Estimated by a model fitted to DFT

crystal; method; remark; work of separation [J m-2]
PbS(110) [Fm-3m]/NbFeSb(110) [F-43m] interface; ML-estimated r2SCAN+rVV10; -; 2.1
ScAuSn(110) [F-43m]/AgInSe2(101) [I-42d] interface; ML-estimated r2SCAN+rVV10; -; 1.3
Ni(001) on top of LaScO3(001); ML-estimated r2SCAN+rVV10; this method failed a lab check: a work of adhesion's change between two substrates; 1.8